Machine-learning estimates, not calculations

bcc Nb (100)/cubic CsCl (110) by surrogate r2SCAN+rVV10 (remark: this method failed a lab check: work of separation) -> work of separation 0.63 J/m²
Zn(0001) on Ta-ended Ta2N(0001) (ε-Fe2N structure) by surrogate r2SCAN+rVV10 (remark: this method has passed no lab check, and failed one on pairs that react) -> work of separation 3.44 J/m²
β′-TaRu (101)/fcc Al (111) by surrogate r2SCAN+rVV10 -> work of separation 3.57 J/m²
loellingite FeAs2 (010)/hexagonal LaSeF (10-12) by surrogate r2SCAN+rVV10 -> work of separation 0.84 J/m²
monoclinic Ba2ZnO3 (010)/orthorhombic Ge2ON2 (110) by surrogate r2SCAN+rVV10 -> work of separation 1.31 J/m²
Fm-3m Cu(110) on Pm-3n W(111) by surrogate r2SCAN+rVV10 -> work of separation 4.87 J/m²
cubic LiZn (111)/fluorite-type NiSi2 (111) by surrogate r2SCAN+rVV10 -> work of separation 1.7 J/m²
hexagonal Cr2AlC (0001)/rhombohedral Bi2Se3 (0001) by surrogate r2SCAN+rVV10 (remark: this method failed a lab check: work of separation) -> work of separation 2.24 J/m²
cubic FeNi3 (110)/orthorhombic SrGd2O4 (001) by surrogate r2SCAN+rVV10 (remark: this method failed a lab check: work of separation) -> work of separation 1.67 J/m²
Fe (110)–BaWO4 (001) interface by surrogate r2SCAN+rVV10 (remark: this method failed a lab check: a work of adhesion's change between two substrates) -> work of separation 1.07 J/m²
hexagonal Be (0001)/L21 Co2MnAl (111) by surrogate r2SCAN+rVV10 -> work of separation 4.79 J/m²
D03 Fe3Al (110)/cubic YN (100) by surrogate r2SCAN+rVV10 (remark: this method failed a lab check: work of separation) -> work of separation 1.92 J/m²
hexagonal WC (10-10)/orthorhombic BiInO3 (010) by surrogate r2SCAN+rVV10 (remark: this method failed a lab check: work of separation) -> work of separation 1.72 J/m²
rhombohedral Ti8C5 (01-12)/tetragonal Sr3Ti2O7 (001) by surrogate r2SCAN+rVV10 (remark: this method failed a lab check: work of separation) -> work of separation 1.26 J/m²
cubic TaN (100)/orthorhombic SrSn (001) by surrogate r2SCAN+rVV10 -> work of separation 1.19 J/m²
hexagonal InN (10-10)/tetragonal AgAuF4 (100) by surrogate r2SCAN+rVV10 -> work of separation 1.24 J/m²
Fm-3m Ir(100) on P4/nmm CuMnAs(001) by surrogate r2SCAN+rVV10 -> work of separation 5.36 J/m²
CsCl-type PrHg (111)/hexagonal Sc2O2S (0001) by surrogate r2SCAN+rVV10 (remark: this method failed a lab check: work of separation) -> work of separation 0.88 J/m²
orthorhombic Nb2C (100)/cubic ScPt (110) by surrogate r2SCAN+rVV10 -> work of separation 2.71 J/m²
C15 YNi2 (111)/hexagonal LaGa2 (0001) by surrogate r2SCAN+rVV10 -> work of separation 2.91 J/m²
R-3m PtCoO2(11-20) on R-3m PdCoO2(01-12) by surrogate r2SCAN+rVV10 -> work of separation 1.96 J/m²
orthorhombic CaTi2O4 (001)/orthorhombic Zr3AlN (001) by surrogate r2SCAN+rVV10 -> work of separation 2.27 J/m²
tetragonal FePt (100)/zircon-type HfSiO4 (101) by surrogate r2SCAN+rVV10 (remark: this method failed a lab check: work of separation) -> work of separation 1.7 J/m²
bcc Ta (100)/trigonal SiTe2 (01-11) by surrogate r2SCAN+rVV10 -> work of separation 3.68 J/m²
cubic TiN (100)/cubic VH2 (111) by surrogate r2SCAN+rVV10 -> work of separation 1.59 J/m²
cubic Ir (111)/hexagonal Hf5Si3 (10-10) by surrogate r2SCAN+rVV10 -> work of separation 5.58 J/m²
bcc Ta (110)/paraelectric BaAl2O4 (0001) by surrogate r2SCAN+rVV10 (remark: this method failed a lab check: work of separation) -> work of separation 1.75 J/m²
I41md NbP(103) on Cmcm Nb2B3(010) by surrogate r2SCAN+rVV10 -> work of separation 4.25 J/m²
Ti (0001)–CaF2 (110) interface by surrogate r2SCAN+rVV10 (remark: this method failed a lab check: a work of adhesion's change between two substrates) -> work of separation 0.97 J/m²
P4/mbm Nb3B2(110) on P-3m1 MgBr2(0001) by surrogate r2SCAN+rVV10 (remark: this method failed a lab check: work of separation) -> work of separation 0.51 J/m²
orthorhombic CaSO4 (100)/cubic HfO2 (111) by surrogate r2SCAN+rVV10 -> work of separation 0.89 J/m²
hexagonal AlB2 (10-11)/fcc Pt (110) by surrogate r2SCAN+rVV10 -> work of separation 4.56 J/m²